Surrogate-model predictions

anatase TiO2, substitutional Mg on the Ti site and an interstitial Li atom side by side
functional: ML-estimated HSE06
binding energy (Fermi level at the host's own trapped hole's level): 0.1 eV

monoclinic ZrO2, P on O's site next to interstitial Cl
functional: ML-estimated HSE06
binding energy (positive if they attract) (P_O(-1) + Cl_i(-1) → P_O–Cl_i(-2)): 0.28 eV

cubic Y2O3 in Ia-3, one Nb atom in place of a host Y atom as a nearest neighbour of the Ta-on-Y substitution
functional: ML-estimated HSE06
complex binding energy for total charge 0: 0.43 eV

monoclinic HfO2, nearest-neighbor pair of a Cu_i interstitial and a Ti_Hf substitution
functional: ML-estimated HSE06
binding energy (positive if they attract) (Fermi level at the conduction band's bottom): -0.08 eV

silicon, Hf on interstitial sites in charge state +2
functional: ML-HSE06
long-range migration barrier: 2.04 eV

InGaZnO4 in P2/m, Sn substituting for In beside Mg replacing a Ga atom, an ordered alloy
functional: ML-HSE06
fixed-charge binding energy for Mg_Ga(-1) + Sn_In(+1) → Mg_Ga–Sn_In(0): 0.34 eV

β-Ga2O3, Au on interstitial sites in charge state +3
functional: estimated HSE06
migration barrier: 1.16 eV

wurtzite AlN, Ge atom occupying an Al site next to an extra, interstitial Fe atom
functional: surrogate HSE06
binding energy (positive if they attract) (Ge_Al(+1) + Fe_i(+2) → Ge_Al–Fe_i(+3)): -1.26 eV